Read every value below as a machine-learned estimate of what the stated method would give, not as a calculation or measurement. Some random noise has been added.

This section concerns Ga on a host lattice site at the buried interface of Hf (hcp)-covered Ge(001) (remark: an idealized interface), whose segregation energy (negative when the best interface site is more stable than a site inside the semiconductor) in estimated r²SCAN is -0.7 eV.
Entry for an extra Zr atom between lattice sites bound to the dopant-decorated vacancy In2V in silicon-I: estimated HSE06 incremental binding energy (separate cluster and interstitial minus the combined complex, all neutral) = about 1.92 eV.
Estimated binding energy (positive if they attract) (between neutral defects) for W at an interstitial site neighboring Te on the N site in wurtzite aluminum nitride (estimated HSE06): about 0.5 eV.
With estimated HSE06, the binding energy (positive if they attract) (between neutral defects) for interstitial W next to interstitial Nb in elemental silicon is 0.61 eV.
Estimated HSE06 pair binding energy (isolated defects minus complex) for neutral defects for Ge-site F next to interstitial Cu in zinc-blende Si0.5Ge0.5 (compositionally ordered alloy): 2.1 eV.
The binding energy of the complex (neutral defects, positive = bound) that estimated HSE06 assigns to Cr on Ga's site next to interstitial Mo in CuAu-I ordered InGaAs2 (P-4m2, an ordered alloy) is 1.6 eV.
As for the Sc(Si)-O(Si) complex in Si-I, the binding energy Eb for neutral pair from neutral constituents (positive = bound) with estimated HSE06 comes out at 3.4 eV.
For the W2B/Ge(110) heterointerface hosting In substituting for Ge (remark: an idealized interface), the interfacial segregation energy expected from estimated r²SCAN is about -0.8 eV.
With the estimated r²SCAN functional, the dopant segregation energy for S at a site normally held by Si at the interface of ZrW2 (relaxed from COD 1540828) on Si(110) (remark: an idealized interface) works out to -2.9 eV.
